glassy Ge0.1Sb0.36S0.54
functional: ML-r²SCAN+D3
remark: a learned potential made the glass
estimated E_gap (excl. tail states): 1.72 eV

glassy NbSiAlOxNy (Nb:Si:Al = 51:40:9, O:N = 63:37)
functional: ML-r2SCAN
remark: a learned potential made the glass
estimated Eg (with band tails): 2.04 eV

glassy Ge0.03Si0.14Se0.67S0.16
functional: ML-HSE06
remark: a learned potential made the glass
estimated E_gap (excl. tail states): 2.55 eV

glassy Ge0.77Ta0.14Sc0.09O2.025
functional: ML-r2SCAN
remark: a learned potential made the glass
estimated Eg (with band tails): 3.77 eV

glassy AlSiOxNy (Al:Si = 76:24, O:N = 87:13)
functional: ML-r2SCAN
remark: a learned potential made the glass
estimated Eg (with band tails): 3.58 eV

glassy Si0.79Y0.21O1.895
functional: ML-HSE06
remark: a learned potential made the glass
estimated Eg (with band tails): 5.94 eV

glassy LaSiYOxNy (La:Si:Y = 48:40:12, O:N = 61:39)
functional: ML-HSE06
remark: a learned potential made the glass
estimated Eg (with band tails): 3.83 eV

glassy SiTiOxNy (Si:Ti = 75:25, O:N = 65:35)
functional: ML-HSE06
remark: a learned potential made the glass
estimated Eg (with band tails): 3.01 eV